crystal	space group	method	remark	estimated lowest direct bandgap [eV]
Be4MgPoTe4	R3m, No. 160	ML-r2SCAN+rVV10	-	2.55
ULa2K4Ge4O16	P-1, No. 2	ML-DFT-r2SCAN	-	2.56
Mn3Cd5Pb3BaF24	P1, No. 1	ML-DFT-HSE06	-	3.90
Ga10Sr5Te3S2O30	C2/c, No. 15	ML-DFT-HSE06	-	4.68
AlCdAgS3	Cm, No. 8	ML-HSE06+D3	-	2.20
SrGe7N10	Pc, No. 7	ML-PBE0	-	4.35
barium metatantalate (BaTa2O6)	Pmma, No. 51	ML-GW (G₀W₀@r2SCAN)	-	4.89
Ca2SeO	P2/m, No. 10	ML-DFT-r2SCAN	-	2.82
Li2BaF4	I41/amd	ML-DFT-HSE06	-	8.92
InYTe3	Cmc2_1, No. 36	ML-HSE06+D3	-	1.48
Mg2HfSnN4	R-3m	ML-r2SCAN+rVV10	-	2.47
DyO2F2I	P2_1/m, No. 11	ML-r2SCAN+rVV10	4f levels left out	2.67
AlLaBa3GeO8	Pc, No. 7	ML-DFT-HSE06	-	5.67
C8H14INO2Si	P2_1, No. 4	ML-r2SCAN+rVV10	-	3.00
AlCrSe3	Pmmm	ML-r2SCAN+U+rVV10	-	1.12
CuSiSeO6	C2/c	ML-DFT-HSE06	-	3.81
CaIn2TeSe4	C2221	ML-DFT-HSE06	-	1.21
mercuric hexafluorosilicate (HgSiF6)	R-3, No. 148	ML-DFT-HSE06	-	5.54
RbNaMg2As2	P4mm	ML-DFT-HSE06	-	1.66
Y2SrBaS5	Pnnm, No. 58	ML-DFT-r2SCAN	-	1.96
Ba10Zn3Cu2Sb10	R-3	ML-r2SCAN+rVV10	-	0.48
HfCeCs4Se2O10	P-1, No. 2	ML-r2SCAN+rVV10	-	1.77
CuSe2O6F2	P-1	ML-DFT-HSE06	-	4.21
PuAl2Sr3O9	P-3m1, No. 164	ML-r2SCAN+U	-	0.96